Estimated by a model fitted to DFT

wurtzite ZnO in P63mc, Sn substituting for Zn as a nearest neighbour of the Li_i defect by ML-predicted HSE06 -> binding energy (positive if they attract) (Fermi level at the conduction band's bottom) 0.06 eV
cubic diamond (C), complex formed by a substitutional Si impurity and interstitial vanadium by surrogate DFT-HSE06 -> binding energy (energy released on pairing) for Fermi energy at the valence band edge 0.28 eV
α-Al2O3, complex of iron substituting for aluminum and a manganese interstitial by estimated HSE06 (remark: shallow levels aren't counted) -> transition level below conduction band (+2/+1) 5.3 eV
cuprite Cu2O, Cl on O's site next to La on Cu's site by estimated HSE06 (remark: shallow levels aren't counted) -> thermodynamic +2/+1 level above the valence band 0.04 eV
hexagonal BN, vacancy on the B sublattice as a nearest neighbour of Nb occupying one B site by ML-estimated HSE06 -> binding energy (positive if they attract) (Nb_B(+2) + v_B(-1) → Nb_B–v_B(+1)) 4.21 eV
fluorite CaF2, Zn_Ca-H_i pair by surrogate HSE06 -> binding energy (positive if they attract) (Zn_Ca(0) + H_i(+1) → Zn_Ca–H_i(+1)) 0.65 eV
silicon, Br on the Si sublattice in the first coordination shell of the N interstitial by ML-predicted HSE06 (remark: shallow levels aren't counted) -> transition level above valence band (+1/0) 1.04 eV
beta-Si3N4 in P63/m, 1NN complex of Lu at a site normally held by Si with one B atom in place of a host Si atom by ML-estimated HSE06 -> binding energy (positive if they attract) (Fermi level at mid-gap) -0.27 eV